Surrogate-model predictions

At the estimated HSE06 level, a single As atom replacing Al and one Ti atom in place of a host Al atom on neighbouring sites in α-Al2O3 shows a fixed-charge binding energy (q = +2) of -0.14 eV.
According to estimated HSE06, As on the B site paired with an O atom occupying a N site in bulk hexagonal BN has a binding energy (positive if they attract) (As_B(+2) + O_N(+1) → As_B–O_N(+3)) of -2.67 eV.